Properties predicted by machine learning for materials that may not exist (not calculations):

double-layer PdSeI2 by ML-r²SCAN+rVV10 (remark: this method failed a lab check) -> work of adhesion 0.29 J m-2